Approximate values: calculated results with some random noise added.

Evaluating the ΔEm ([0 0 1] direction) for Va(Sn)-mediated Nb(Sn) diffusion in rutile stannic oxide (q=-3) with approximate HSE06 hybrid DFT gives about 3.56 eV.
With exchange and correlation described by approximate HSE06 hybrid DFT, the E_mig for 3D diffusion for interstitial Ge (Ge(i)) diffusion in zinc-blende cadmium telluride (q=+2) is about 1.30 eV.
For a system consisting of Va(O)-mediated Cl(O) diffusion in rutile germanium oxide (q=+3) (remark: The guest and the vacancy have formal charges of one sign, so they may repel, and be kept together only by the definition), the approximate HSE06 hybrid DFT E_mig for 3D diffusion is about 1.70 eV.
If approximate r2SCAN meta-GGA is used for Va(Sn)-mediated Sc(Sn) diffusion in rutile stannic oxide (q=-5) (remark: r2SCAN's barrier changed by -0.33 eV from the smaller supercell to the larger, so it may not be converged in the cell's size; The guest and the vacancy have formal charges of one sign, so they may repel, and be kept together only by the definition), the resulting E_mig for 3D diffusion is 2.49 eV.
With the approximate r2SCAN meta-GGA functional, the ΔEm ([0 0 1] direction) for Cu migration by the interstitial mechanism in HfO2 (Pca21, polar orthorhombic, charge +2, unpaired electrons: 1) works out to 1.88 eV.
Next is interstitial Na (Na(i)) diffusion in polar orthorhombic hafnium dioxide (q=+1) (remark: 2 of the search's elastic bands or relaxations gave no result, which could hide a lower path), where approximate HSE06 hybrid DFT puts the ΔEm ([0 0 1] direction) at 2.2 eV.
The approximate r2SCAN meta-GGA number for the E_mig for 3D diffusion of Be migration by the interstitial mechanism in SiGe (F-43m, ordered zinc-blende, charge +2) is 0.18 eV.
In the case of Sn migration by the interstitial mechanism in Si2N2O (Cmc21, orthorhombic, charge +2), the ΔEm ([0 0 1] direction) from approximate r2SCAN meta-GGA is about 0.69 eV.
